Rough figures, taken from calculations and perturbed at random

Q: What does approximate HSE06 give for the 1NN complex of an extra H atom between lattice sites with Cl substituting for O in beta-Ga2O3?
A: The binding energy (positive if they attract) (Fermi level at the host's own trapped hole's level) is -0.31 eV.

Task: estimate the approximate HSE06 result for the C_O-Si_Al complex in alpha-Al2O3 (space group R-3c).
Answer: binding energy (positive if they attract) (between neutral defects) 5.45 eV

Task: estimate the approximate HSE06 result for F on O's site next to interstitial H in HfZrO4 (space group Pc) (an ordered alloy).
Answer: binding energy (positive if they attract) (F_O(-1) + H_i(-1) → F_O–H_i(-2)) 0.88 eV

Task: estimate the approximate HSE06 result for Si occupying one Ge site immediately neighbouring F on the O sublattice in rutile GeO2.
Answer: binding energy in the neutral charge state 0.35 eV